Approximate values from a learned model for real and hypothetical materials (not simulated directly)

| Formula | Symmetry | System | Theory | Remark | Result |
|---|---|---|---|---|---|
| W₄Pd₂C (tungsten palladium carbide) | #227 | (111) surface | ML-RPBE | - | ΔE_H (RPBE) -0.69 eV |
| Zr6GaSn | Pm-3 | - | ML-r2SCAN | - | estimated Eg 0.00 eV |
| Sr₄RuO₆ (strontium ruthenium oxide) | #167 | - | ML-r2SCAN | - | mh* 3.5 m0 |
| YB₃O₆ | #15 | - | ML-PBEsol | - | shear modulus μ 59 GPa |
| W₂AlAs₃ (tungsten aluminum arsenide) | #99 | - | ML-PBEsol | - | resistivity ρ at 300 K 34.7 μΩ cm |
| NiSi₂ (111) grown on CuGaTe₂ (110) | - | - | ML-r2SCAN+rVV10 | this method failed a lab check | separation work 0.91 J/m2 |
| In dissolved in Pd at 500 K | - | - | ML-r2SCAN | - | grain-boundary segregation free energy ΔG_seg -0.12 eV |
| amorphous Si₀.₅₅B₀.₃Ta₀.₁₅O₀.₉₄N₀.₆₅ | - | - | ML-r2SCAN with HSE06's shift | a learned potential made the glass; this method failed a lab check | estimated Tauc gap 3.90 eV |
| MnCr₂TeO₈ | #65 | - | ML-r2SCAN+U | - | conduction-band effective mass 1.90 m0 |
| Ti₁₂Cu₃MoPtRh₃ | #123 | - | ML-r2SCAN | - | ωp 3.02 eV |
| Sr₃P₂O₈ (011̄5)/monoclinic ZrO₂ (110) | - | - | ML-r2SCAN+rVV10 with HSE06 band edges | - | VBM of Sr₃P₂O₈ relative to ZrO₂ -0.86 eV |
| CuTe (copper telluride) | #84 | (130) surface | ML-r2SCAN+rVV10 | - | surface energy σ 0.32 J/m2 |
| LuRe gate on a-ZrO₂ | - | - | ML-r2SCAN | a learned potential made the glass; this method failed a lab check | effective workfunction Φ_eff 3.56 eV |
| CdO (cadmium oxide) | #225 | interstitial Li (Liᵢ) | ML-HSE06 | further charges may be stable | (+/0) thermodynamic transition level above the valence band edge 0.82 eV |
| Ir dissolved in Al at 700 K | - | - | ML-r2SCAN | - | grain-boundary segregation free energy ΔG_seg -0.62 eV |
| Ca₂Hf₃S₈ (calcium hafnium sulfide) | #55 | - | ML-r2SCAN | - | κL (avg., isotopically pure, 300 K, r2SCAN-BTE) 2.76 W m⁻¹ K⁻¹ |
| Ba₂Ga₂O₅ (barium gallium oxide) | #46 | (010) surface | ML-r2SCAN+rVV10 | - | E_vac − E_VBM 5.41 eV |
| Ibam Ba2ZnSb2(011) on Pm-3m BaSnO3(100) | - | - | ML-r2SCAN+rVV10 with HSE06 band edges | - | VBM of Ba₂ZnSb₂ relative to BaSnO₃ 3.25 eV |
| In₀.₅₆₂₅Ga₀.₄₃₇₅As₀.₀₆₂₅Sb₀.₉₃₇₅/In₀.₉₃₇₅Al₀.₀₆₂₅As₀.₄₃₇₅P₀.₅₆₂₅ heterojunction grown on In₀.₃₇₅Al₀.₆₂₅Sb(001) | - | - | ML-HSE06 + spin-orbit coupling | this method failed a lab check | CBM of In₀.₉₃₇₅Al₀.₀₆₂₅As₀.₄₃₇₅P₀.₅₆₂₅ relative to In₀.₅₆₂₅Ga₀.₄₃₇₅As₀.₀₆₂₅Sb₀.₉₃₇₅ -0.31 eV |
| NbV₂Si (niobium vanadium silicide) | #139 | (112) surface | ML-RPBE | - | *CH₃ adsorption energy ΔE from RPBE -0.04 eV |
| Sr2ZnTeO6 | P63 | neutral O vacancy, O-rich | ML-r2SCANh | - | E_form 3.12 eV |
| Ta₂O₅ (110) covered by Au (111) | - | - | ML-r2SCAN+rVV10 with HSE06 band edges | - | ΦBn 2.71 eV |
| Mg3Cu2Zn2Ga4 | P-3m1 | - | ML-r2SCAN | - | formation energy from the elements -0.12 eV per atom |
| RuB2 on O-terminated diamond(001) | - | - | ML-r2SCAN | - | energy per unit interface area -1.28 J/m2 |